| Compound | Space group | Functional | Result |
|---|---|---|---|
| Mg2ScNbO6 | R3 | ML-r²SCAN | hole mass 3.6 m_e |
| LiCuBeSiO4 | No. 82 | ML-r²SCAN+rVV10, averaged at 300 K | mean hole mass 8.0 mₑ |
| K6AlVO6 | No. 216 | ML-r²SCAN+U | hole mass 22.8 m_e |
| Sr2ZrF8 | No. 12 | ML-r²SCAN | hole mass 9.8 m_e |